Surrogate-model predictions

P6<sub>3</sub>/mmc Ti<sub>2</sub>AlC(0001) on an I4<sub>1</sub>/a AgTcO<sub>4</sub>(101) substrate
functional: ML-estimated r2SCAN+rVV10
remark: this method failed a lab check: work of separation
work of separation: 5.35 J/m²

P6<sub>3</sub>/mmc Tl(10-11) on a Fm-3m CdO(100) substrate
functional: ML-estimated r2SCAN+rVV10
remark: this method failed a lab check: work of separation
work of separation: 0.8 J/m²

P6/mmm La<sub>10</sub>Si<sub>8</sub>O<sub>3</sub>(10-10) on a P6<sub>3</sub>/mmc Tl(10-10) substrate
functional: ML-estimated r2SCAN+rVV10
work of separation: 1.32 J/m²

P-3m1 CaI<sub>2</sub>(0001) on a Pnma BaI<sub>2</sub>(001) substrate
functional: ML-estimated r2SCAN+rVV10
work of separation: 0.14 J/m²